Machine-learning estimates for known or invented materials (not first-principles results)

Ga2Al2As2O9 [Pbam], S on As's site, in the growth that favours it most by ML-r2SCAN with HSE06 band edges (remark: further charges may be stable) => formation energy with the Fermi level at midgap 1.81 eV
CaSi7N10 [Pc, monoclinic], Al-for-Si substitution (Al_Si), in the growth regime where the defect forms most readily by ML-r2SCAN with HSE06 band edges (remark: further charges may be stable) => formation energy with the Fermi level at midgap 0.46 eV
Cu2ZnSc2CaSe6 [P-3m1, trigonal], Cu vacancy defect (Vac_Cu), in the growth regime where the defect forms most readily by ML-r2SCAN with HSE06 band edges (remark: further charges may be stable) => formation energy with the Fermi level at midgap -0.38 eV
Ba3MgPa2O9 (barium magnesium protactinium oxide) [Cm, monoclinic], K-for-Ba substitution (K_Ba), in the growth regime where the defect forms most readily by ML-r2SCAN with HSE06 band edges (remark: further charges may be stable) => formation energy with the Fermi level at midgap -0.56 eV
ZrTe2O8 [C2/m, monoclinic], Mn-for-Te substitution (Mn_Te), in the growth regime where the defect forms most readily by ML-r2SCAN with HSE06 band edges (remark: further charges may be stable) => formation energy with the Fermi level at midgap 3.12 eV
TeOF2 [P2_1, monoclinic], F vacancy defect (Vac_F), in the growth regime where the defect forms most readily by ML-r2SCAN+rVV10 with HSE06 band edges (remark: further charges may be stable) => formation energy with the Fermi level at midgap 0.67 eV
Fe3O7As [R3m, rhombohedral], I-for-O substitution (I_O), in the growth regime where the defect forms most readily by ML-r2SCAN with HSE06 band edges (remark: further charges may be stable) => formation energy with the Fermi level at midgap 2.58 eV
Mg2HgZnSe4 (magnesium mercury zinc selenide) [I-42m, tetragonal], Mg vacancy defect (Vac_Mg), in the growth regime where the defect forms most readily by ML-r2SCAN with HSE06 band edges (remark: further charges may be stable) => formation energy with the Fermi level at midgap 1.66 eV